Estimated by a model fitted to DFT

Calculations on α-Mg$_{3}$Sb$_{2}$(10-11) on rhombohedral KErTe$_{2}$(10-11) with ML-r²SCAN+rVV10 yield a W$_{sep}$ of 0.59 J/m².
Calculations on orthorhombic Ag$_{3}$Sn(100) on trigonal ZrTe$_{2}$(0001) with ML-r²SCAN+rVV10 yield a W$_{sep}$ of 0.6 J/m².
Calculations on Pmmn TaNi3(100) on P63/mmc Ti3Al(0001) with ML-r²SCAN+rVV10 yield a W$_{sep}$ of 4.63 J/m².
Calculations on hexagonal SrPd$_{5}$(10-10) on tetragonal GeO$_{2}$(110) with ML-r²SCAN+rVV10 (remark: this method failed a lab check: work of separation) yield a W$_{sep}$ of 1.65 J/m².
Calculations on cubic LaRu$_{2}$(100) on trigonal ZrSe$_{2}$(0001) with ML-r²SCAN+rVV10 (remark: this method failed a lab check: work of separation) yield a W$_{sep}$ of 1.56 J/m².
Calculations on cubic Ir(100) on rutile RuO$_{2}$(110) with ML-r²SCAN+rVV10 yield a W$_{sep}$ of 2.75 J/m².
Calculations on trigonal SnSe$_{2}$(0001) on InSe(0001) (P-6m2) with ML-r²SCAN+rVV10 yield a W$_{sep}$ of 0.27 J/m².
Calculations on monoclinic As$_{2}$Se$_{3}$(010) on cubic PbS(110) with ML-r²SCAN+rVV10 yield a W$_{sep}$ of 0.41 J/m².
With ML-r²SCAN+rVV10, we obtain for tetragonal AgGaSe$_{2}$(110) on tetragonal BaTiO$_{3}$(110) a W$_{sep}$ of 0.97 J/m².
Calculations on cubic PdCu$_{3}$(100) on CsCl-type LiTl(110) with ML-r²SCAN+rVV10 yield a W$_{sep}$ of 2.33 J/m².
Calculations on hexagonal ZrNi$_{3}$(0001) on tetragonal MgF$_{2}$(101) with ML-r²SCAN+rVV10 (remark: this method failed a lab check: work of separation) yield a W$_{sep}$ of 1.1 J/m².
With ML-r²SCAN+rVV10, we obtain for hexagonal Sr(10-11) on hexagonal BaAgP(0001) (remark: this method failed a lab check: work of separation) a W$_{sep}$ of 0.95 J/m².
With ML-r²SCAN+rVV10, we obtain for Pm-3m TiRu(100) on P4/mmm TiAl(110) a W$_{sep}$ of 5.03 J/m².
With ML-r²SCAN+rVV10, we obtain for I41md TaP(103) on Im-3m V(100) a W$_{sep}$ of 4.18 J/m².
With ML-r²SCAN+rVV10, we obtain for tetragonal Zr$_{9}$S$_{2}$(001) on hexagonal TiSe(10-10) a W$_{sep}$ of 2.38 J/m².
Calculations on WC-type ZrTe(10-11) on CrB-type TaB(111) with ML-r²SCAN+rVV10 yield a W$_{sep}$ of 3.28 J/m².
Calculations on C2/c ZnSiO3(100) on R-3m CdCN2(01-12) with ML-r²SCAN+rVV10 yield a W$_{sep}$ of 1.07 J/m².
With ML-r²SCAN+rVV10, we obtain for monoclinic Ni$_{5}$Ge$_{3}$(110) on hexagonal ZnO(0001)A (remark: this method failed a lab check: work of separation) a W$_{sep}$ of 2.4 J/m².
With ML-r²SCAN+rVV10, we obtain for β-Mo$_{2}$N(001) on orthorhombic BaZnF$_{4}$(010) (remark: this method failed a lab check: work of separation) a W$_{sep}$ of 0.8 J/m².
Calculations on δ-Ni$_{2}$Si(100) on cubic Nb$_{3}$Pt(100) with ML-r²SCAN+rVV10 yield a W$_{sep}$ of 4.66 J/m².
With ML-r²SCAN+rVV10, we obtain for Pm-3m SmRh(111) on Pm-3m Pd3Sn(111) a W$_{sep}$ of 2.93 J/m².
With ML-r²SCAN+rVV10, we obtain for orthorhombic CrB(010) on A15 Cr$_{3}$Si(100) a W$_{sep}$ of 5.25 J/m².
With ML-r²SCAN+rVV10, we obtain for Fm-3m ThGe(100) on Pm-3m SrMg(100) a W$_{sep}$ of 1.56 J/m².
Calculations on pyrochlore Ca$_{2}$Nb$_{2}$O$_{7}$(110) on cubic GaP(110) with ML-r²SCAN+rVV10 yield a W$_{sep}$ of 0.76 J/m².
With ML-r²SCAN+rVV10, we obtain for tetragonal Ti$_{5}$Te$_{4}$(110) on orthorhombic YGe(010) a W$_{sep}$ of 1.08 J/m².
Calculations on cubic Ir(100) on NaCl-type ThSe(100) with ML-r²SCAN+rVV10 yield a W$_{sep}$ of 3.73 J/m².
With ML-r²SCAN+rVV10, we obtain for antifluorite K$_{2}$Te(110) on cubic La$_{2}$O$_{3}$(110) a W$_{sep}$ of 0.66 J/m².
Calculations on trigonal Sb$_{2}$Te(0001) on trigonal La$_{2}$O$_{3}$(01-11) with ML-r²SCAN+rVV10 (remark: this method failed a lab check: work of separation) yield a W$_{sep}$ of 0.37 J/m².
With ML-r²SCAN+rVV10, we obtain for orthorhombic Mo$_{2}$C(010) on cubic Na$_{2}$S(111) (remark: this method failed a lab check: work of separation) a W$_{sep}$ of 0.99 J/m².
Calculations on P4/mbm Hf3Si2(110) on Pnma Ca2Sn(100) with ML-r²SCAN+rVV10 (remark: this method failed a lab check: work of separation) yield a W$_{sep}$ of 1.81 J/m².
With ML-r²SCAN+rVV10, we obtain for cubic YbHg(111) on hexagonal Sc$_{5}$Si$_{3}$(0001) a W$_{sep}$ of 2.1 J/m².
With ML-r²SCAN+rVV10, we obtain for cubic HoTl(110) on trigonal HfS$_{2}$(0001) (remark: this method failed a lab check: work of separation) a W$_{sep}$ of 1.25 J/m².